Estimates for ideal, clean interfaces

BaGeF₆(101̄0) on CaO(100); ML-predicted r²SCAN+rVV10; work of interfacial separation 0.3 J m-2
P-3m1 Ag2F(10-10) on Cmc21 ZrGeTe4(010); ML-predicted r²SCAN+rVV10 (remark: this method failed a lab check: work of separation); work of interfacial separation 0.68 J m-2